ML estimates for known or invented materials.

ML-r²SCAN+U run on VCs3F8 [P63mc, No. 186], absolute temperature 300 K finished: isotopically pure lattice thermal conductivity = 0.58 W m⁻¹ K⁻¹
ML-r²SCAN+rVV10 run on SnIn2ZnP4 [I-42m, No. 121], absolute temperature 300 K finished: isotopically pure lattice thermal conductivity = 42 W m⁻¹ K⁻¹
ML-DFT-r2SCAN run on Cs2AuH2 [P21/m] finished: isotopically pure average lattice thermal conductivity at 300 K (r2SCAN, BTE) = 0.58 W m⁻¹ K⁻¹
ML-r²SCAN+rVV10 run on InZnSbTe [R3m, No. 160], absolute temperature 300 K finished: isotopically pure lattice thermal conductivity = 7.8 W m⁻¹ K⁻¹
ML-r²SCAN+U run on ZrMn3O8 [P63mc, No. 186], absolute temperature 300 K finished: isotopically pure lattice thermal conductivity = 15.8 W m⁻¹ K⁻¹
ML-DFT-r2SCAN run on CuGaCrZn2O6 [R3m, No. 160], absolute temperature 300 K finished: isotopically pure lattice thermal conductivity = 15.6 W m⁻¹ K⁻¹
ML-r²SCAN+rVV10 run on In2Ga5P7 [I41/amd], temperature: 300 finished: isotopically pure average lattice thermal conductivity at 300 K (r2SCAN, BTE) = 25.4 W m⁻¹ K⁻¹
ML-DFT-r2SCAN run on Cd2GeSiAs4 [I-4, No. 82] finished: isotopically pure average lattice thermal conductivity at 300 K (r2SCAN, BTE) = 6.9 W m⁻¹ K⁻¹
ML-DFT-r2SCAN run on CeZnF6 [P-31c, No. 163], absolute temperature 300 K finished: isotopically pure lattice thermal conductivity = 1.93 W m⁻¹ K⁻¹
ML-r²SCAN+rVV10 run on UAs2S6 [P42/m, No. 84], absolute temperature 300 K finished: isotopically pure lattice thermal conductivity = 1.65 W m⁻¹ K⁻¹
ML-DFT-r2SCAN run on Bi2SmN4I [P4/mmm, No. 123], absolute temperature 300 K finished: isotopically pure lattice thermal conductivity = 3.7 W m⁻¹ K⁻¹
ML-r²SCAN+U run on Cu3TmBa2O6 [P4/mmm, No. 123], absolute temperature 300 K finished: isotopically pure lattice thermal conductivity = 3.9 W m⁻¹ K⁻¹